According to ML-DFT (r2SCAN), Fe1 Mn3 Ni4 (space group Pmmm) has a density of states at the Fermi level of 0.414 per eV per atom. According to ML-DFT (r2SCAN), a neutral vacant Zn site (Vac(Zn)) in O2 Sr1 Zn1 (space group Cmcm) (Zn-rich) has a change in net magnetic moment of 1.18 Bohr magnetons. According to ML-DFT (r2SCAN), Ni2 Pd2 Zn3 (space group C2/m) has a resistivity–mean free path product along the best axis of 9.0 ×10⁻¹⁶ Ω m². At the ML-hybrid DFT (HSE06) level, the (1 0 1) facet of In2 Sn1 Te1 (space group I-42d) (from the bulk band edges) shows a conduction band minimum below the vacuum level of 4.45 eV. At the ML-r2SCAN+rVV10 with HSE06 band edges level, orthorhombic SrSi6N8(010) deposited on cubic OsSi(100) shows a conduction band offset of SrSi6N8 with respect to OsSi of 1.74 eV. At the ML-DFT (r2SCAN) level, Ag4 Ga1 Sn3 Sr2 (space group P-4m2) shows a CIELAB lightness L* of 78.7. At the ML-r2SCAN+rVV10 level, I4/mmm TaNi2(001) on Fmmm Rb2P3(011) shows a smallest cross-interface atomic separation of 2.21 angstrom. According to ML-DFT (r2SCAN), Ba6 Mg1 Zn2 (space group I4/mmm) has a resistivity–mean free path product along the best axis of 23.3 ×10⁻¹⁶ Ω m².